Output of a DFT surrogate (not first-principles results)

According to ML-r²SCAN+rVV10, amorphous Al0.4Hf0.39Nb0.21O1.905 (remark: a learned potential made the glass) has an E-modulus of 135 GPa.
According to ML-r²SCAN+rVV10, amorphous Hf0.54La0.41Ti0.05O1.795 (remark: a learned potential made the glass) has an E-modulus of 109 GPa.
At the ML-r²SCAN+rVV10 level, amorphous In0.19Ge0.34Se0.47 (remark: a learned potential made the glass) shows an E-modulus of 35.8 GPa.
At the ML-r²SCAN+rVV10 level, amorphous Al0.54As0.19Te0.27 (remark: a learned potential made the glass) shows an E-modulus of 52.3 GPa.
At the ML-r²SCAN+rVV10 level, amorphous Hf54Lu36Ta10 oxide (remark: a learned potential made the glass) shows an E-modulus of 134 GPa.
According to ML-r²SCAN+rVV10, amorphous Sn0.62Hf0.18Ti0.13Al0.07O1.965 (remark: a learned potential made the glass) has an E-modulus of 134 GPa.
At the ML-r2SCAN meta-GGA level, amorphous Ni0.77W0.2N0.03 (remark: a learned potential made the glass; the modulus is about 15% above a fully relaxed glass's) shows an E-modulus of 150 GPa.
At the ML-r²SCAN+rVV10 level, amorphous Ta0.48Si0.33Zn0.14Ti0.05O2.1 (remark: a learned potential made the glass) shows an E-modulus of 80 GPa.
At the ML-r2SCAN meta-GGA level, Co0.71Ni0.03Ba0.02B0.24 glass (remark: a learned potential made the glass; the modulus is about 15% above a fully relaxed glass's) shows an E-modulus of 166 GPa.
According to ML-r²SCAN+rVV10, amorphous Zn0.51Sn0.31Mg0.18O1.31 (remark: a learned potential made the glass) has an E-modulus of 114 GPa.
At the ML-r²SCAN+rVV10 level, amorphous W0.51Mg0.24Si0.17Hf0.08O2.27 (remark: a learned potential made the glass) shows an E-modulus of 52.5 GPa.
According to ML-r2SCAN meta-GGA, amorphous Al62Ta26N7P5 (remark: a learned potential made the glass; the modulus is about 15% above a fully relaxed glass's) has an E-modulus of 146 GPa.